the vanadium dihydride/diamond (001) metal-semiconductor junction was studied in ML-r²SCAN with HSE06 band edges (remark: this method failed a lab check), where its n-type Schottky barrier equals 4.00 eV. Within ML-r²SCAN with HSE06 band edges, the HfOs/AlGaN$_{2}$ (10$\bar{1}$0) metal-semiconductor junction (remark: this method failed a lab check) is found to have an n-type Schottky barrier of 1.43 eV.